According to ML-r2SCAN+rVV10, EuH₃ (No. 63) has a bulk modulus of 55 GPa.
At the ML-r2SCAN and HSE06 level, Na₁₀Er₂Sb₂W₂S₁₉ (No. 1) shows an electronic permittivity of 4.24.
At the ML-r²SCAN level, Hf3Y on amorphous Al2O3 with 7 O/nm² between them (remark: a learned potential made the glass; this method failed a lab check) shows an effective work function of 3.24 eV.
According to ML-r2SCAN+rVV10, amorphous Sb₀.₅₂Y₀.₂Ge₀.₁₅S₀.₁₃ (remark: a learned potential made the glass) has a density of 5.60 g/cm³.
According to ML-r²SCAN, Na₃CuBa₄O₁₂ (No. 137) has a bulk modulus of 71 GPa.
At the ML-HSE level, Ag4Bi3InSe8 (Cmmm) shows a predicted band gap of 0.03 eV.
According to an ML model of a dielectric-dependent hybrid + SOC, the NaSbO₃/YScₓIn₁₋ₓO₃ (x = 0.5) interface grown on CaZrO₃(001) (remark: this method failed a lab check) has a hole barrier from the first layer into the second of -0.60 eV.
According to an ML model of a dielectric-dependent hybrid + SOC, Sr0.5Pb0.5SnO3/LaScO3 on SrTiO3(001) (remark: this method failed a lab check) has a hole barrier from the first layer into the second of 0.56 eV.
According to ML-r2SCAN+rVV10 with HSE06 band edges, the columbite MgNb₂O₆ (100)/monoclinic As₂Se₃ (010) interface has a valence offset (film less substrate) of -1.14 eV.
According to ML-HSE, NaVCoO₄ (No. 62) has a predicted band gap of 3.63 eV.
According to ML-GGA-PBEsol, Ti₂MnZnAl₄ (No. 123) has a predicted band gap of 0.00 eV.
According to ML-r²SCAN, MgZn₂CuAs₂O₉ (No. 2) has an energy of formation of -1.62 eV per atom.